# Estimates from a network trained on simulations for known or invented materials

We ran ML-r2SCAN on a HSi$_{2}$N$_{3}$(111) slab [Pbcn, #60] and found that its surface energy σ is 1.87 J/m2.
We ran ML-r2SCAN on a (310)-oriented surface of titanium niobium carbide TiNb$_{3}$C$_{3}$ [I4$_{1}$32, #214] and found that its surface energy σ is 2.62 J/m2.